formula & symmetry & method & static ε$_r$ \\
\hline
Si2(GeAs2)As2 & Aea2 & ML-r²SCAN & 14.1 \\
Cs2KCrBr6 & Fm-3m & ML-r2SCAN+U+rVV10 and HSE06 & 5.87 \\